ML-r2SCAN+U+rVV10 gives the (211) surface of SrCu3O4 [Pm-3n] an ionisation energy of 4.97 eV.
ML-r2SCAN+rVV10 gives the AgZnInTe3 (1 0 0) surface [I-42d, #122] an ionisation energy of 5.29 eV.
ML-r2SCAN+rVV10 predicts that the Co2SnF8 (1 1 -1) surface [P-1, #2] has an ionisation energy of 7.02 eV.
ML-r2SCAN predicts that the ZnHg8Ca7O16 (1 0 1) surface [C2/m, #12] has an ionisation energy of 5.22 eV.
ML-r2SCAN predicts that the ordered K2BaYSe3I0.5Br0.5 (1 0 0) surface [Pm, #6] has an ionisation energy of 4.67 eV.
ML-r2SCAN+U gives the (111) surface of Mg2MnTaO6 [P21/m] an ionisation energy of 5.95 eV.
ML-r2SCAN+rVV10 predicts that the Ba2P2S6 (0 0 1) surface [P-1, #2] has an ionisation energy of 5.78 eV.
ML-r2SCAN+rVV10 predicts that the BaBeGeSe4 (1 1 0) surface [Ama2, #40] has an ionisation energy of 6.00 eV.
ML-r2SCAN predicts that the (001) surface of AlB15As8Sb8 [C2] has an ionisation energy of 4.76 eV.
ML-r2SCAN+rVV10 predicts that the CaCd2Se2S (1 0 0) surface [Imm2, #44] has an ionisation energy of 6.07 eV.
ML-r2SCAN gives the (10-14) surface of NaYO2 [R-3m] an ionisation energy of 4.63 eV.
ML-r2SCAN+rVV10 gives the NaAlTi2N4 (0 0 1) surface [Cmcm, #63] an ionisation energy of 4.08 eV.